# Values estimated by a neural network (not first-principles results)

formula & space group & system & theory & E$_{vac}$ − E$_{VBM}$ [eV] \\
\hline
Na$_{4}$Si$_{2}$OCl$_{10}$(101) surface & I4/mmm & from the bulk band edges & ML-HSE & 7.89 \\